Compound & Space group & System & Functional & Remark & Result \\
\hline
interface of BiAl0.75Lu0.25O3 with Na0.5Ag0.5TaO3 (substrate: SrZr0.25Sn0.75O3(001)) & - & - & an ML model of a dielectric-dependent hybrid with spin–orbit coupling & this method failed a lab check & conduction-band offset (Na$_{0.5}$Ag$_{0.5}$TaO$_3$ minus BiAl$_{0.75}$Lu$_{0.25}$O$_3$) 0.37 eV \\
CoGa/ZnO(000$\bar{1}$) interface & - & - & ML-r2SCAN with HSE06 band edges & this method failed a lab check & n-SBH -0.25 eV \\
Au & - & dilute solid solution of titanium & ML-r²SCAN & - & heat of solution ΔH$_{sol}$ from the pure element -1.16 eV \\
rhombohedral NiSnF$_6$ & R$\bar{3}$, #148 & (10$\bar{1}$4)-oriented surface, from the bulk band edges & ML-HSE06 & - & ionisation energy 10.76 eV \\
CrSi/Si(001) interface & - & - & ML-r²SCAN & - & interface energy E$_{int}$ 1.77 J m⁻² \\
tetragonal Sr$_3$CoBO$_2$N & P4/nmm, #129 & - & ML-r2SCAN+rVV10 & - & estimated band-gap energy 0.00 eV \\
tetragonal Na$_2$Hf$_2$As$_2$O & I4/mmm, #139 & - & ML-r²SCAN & - & estimated band-gap energy 0.00 eV \\
amorphous SiCaZrO$_x$N$_y$ (Si:Ca:Zr = 88:8:4, O:N = 81:19) & - & - & ML-r²SCAN & a learned potential made the glass & static relative permittivity ε$_r$ 5.77 \\
tetragonal ordered Ba$_{0.5}$Sr$_{0.5}$ZrO$_3$ & I4mm, #107 & neutral O vacancy (VO), at the O-rich extreme & ML-r²SCAN & - & formation enthalpy 6.83 eV \\
InGaAs (In content 18.75%)/ZnSSe (Se content 25%), pseudomorphic on ZnS$_{0.5}$Se$_{0.5}$(001) & - & - & ML-HSE06 with spin–orbit coupling & this method failed a lab check & valence-band offset (In$_{0.1875}$Ga$_{0.8125}$As minus ZnS$_{0.75}$Se$_{0.25}$) 1.52 eV \\
RhTe$_2$/1L GaS & - & - & ML-r2SCAN+rVV10 with HSE06 band edges & this method failed a lab check & n-SBH 1.34 eV \\
monoclinic Ta$_2$MoN$_5$ & C2/m, #12 & - & ML-r²SCAN & - & estimated band-gap energy 0.00 eV \\
orthorhombic Sn$_2$S$_3$ & Pnma, #62 & F-for-S substitution (FS) & ML-r2SCAN+rVV10 with HSE06 band edges & further charges may be stable & (0/−) charge transition level above the VBM 0.93 eV \\
amorphous As37Ge31Te20S12 & - & - & an ML model of a learned potential & - & ρ 4.72 g/cm^3 \\
amorphous Se$_{17}$Si$_{62}$Te$_{21}$ & - & - & ML-r2SCAN+rVV10 & a learned potential made the glass & Young's modulus (Y) 43.2 GPa \\
LuNbO$_4$(010)/Sr$_2$Si(100) interface & - & - & ML-r2SCAN+rVV10 & this method failed a lab check & separation work 0.73 J m⁻² \\
film of crystalline WN on a-HfO$_2$ & - & - & ML-r²SCAN & a learned potential made the glass; this method failed a lab check & WF_eff 4.04 eV \\
monoclinic Sr$_2$SbAsO$_6$ & C2/m, #12 & - & ML-r2SCAN+rVV10, without spin-orbit coupling, averaged at 300 K, over all directions & - & ⟨m$_h$*⟩ 0.77 m₀ \\
monoclinic C$_{14}$H$_{10}$F$_4$Mg$_2$N$_8$ & P2$_1$/c, #14 & - & ML-r2SCAN+rVV10 & - & hole eff. mass 8.1 m₀ \\
orthorhombic RuAsF & Cmce, #64 & - & ML-r²SCAN & - & bulk modulus B 109 GPa \\
amorphous Ga$_{0.57}$Sr$_{0.43}$O$_{1.285}$ & - & - & ML-r²SCAN & a learned potential made the glass & ΔE$_f$ -2.60 eV atom⁻¹ \\
triclinic RbTlHfSe$_3$ & P$\bar{1}$, #2 & - & ML-r2SCAN+rVV10 & - & E$_{form}$ -1.29 eV atom⁻¹ \\
AlP(110)/Rh(100) interface & - & - & ML-r2SCAN+rVV10 & this method failed a lab check & separation work 3.67 J m⁻² \\
tetragonal La$_5$Pb$_6$Bi$_4$Te$_{18}$ & I4mm, #107 & (116)-oriented surface & ML-r2SCAN+rVV10 & - & WF 4.34 eV \\
Na4ScRh3O8 & P1 & - & ML-r²SCAN & - & CBM effective mass 1.74 m₀ \\
amorphous La$_{0.49}$Ca$_{0.41}$Zr$_{0.1}$O$_{1.345}$ & - & - & ML-r2SCAN+rVV10 & a learned potential made the glass & energy of formation -3.44 eV atom⁻¹ \\
orthorhombic LiBaPd & Pnma, #62 & (011)-oriented surface & ML-r²SCAN & - & surface energy σ 0.49 J m⁻² \\
orthorhombic Ca$_2$SbN$_3$ & Cmce, #64 & (041)-oriented surface, from the bulk band edges & ML-r²SCAN & - & ionisation energy 3.78 eV \\
K3Au3As2 & R-3m & - & ML-HSE06 & - & clamped-ion dielectric permittivity ε(∞) 8.0 \\
Sc2Ti4Ta2Sn7 & C2/m & - & ML-r²SCAN & - & estimated band-gap energy 0.00 eV \\
monoclinic CoC$_4$O$_4$·4H$_2$O & C2/c, #15 & (010)-oriented surface & ML-r2SCAN+U & - & surface energy σ 0.28 J m⁻² \\
Sc$_3$InN(110)/SrSn(010) interface & - & - & ML-r2SCAN+rVV10 & this method failed a lab check & separation work 1.20 J m⁻² \\